Surrogate-model predictions

We ran estimated r2SCAN+rVV10 on Nb₅Te₄(110) on top of Pb(111) and found that its work of separation is 0.6 J/m².